Surrogate-model predictions

- Pnma LaGaO3(110) on I-4 InPS4(100): ML-r2SCAN+rVV10 interface separation energy 1.08 J/m^2
- ScSb(100)/TiAl3(112) stack: ML-r2SCAN+rVV10 interface separation energy 1.6 J/m^2